Rough figures, taken from calculations and perturbed at random

Q: What does approximate r2SCAN give for Br on interstitial sites carrying total charge +1 in zinc-blende ZnTe (remark: The final single points moved r2SCAN's barrier by -0.15 eV, so it depends on the k-points, or on which electronic state a run finds)?
A: The kinetic barrier to long-range diffusion (in all three dimensions) is 0.36 eV.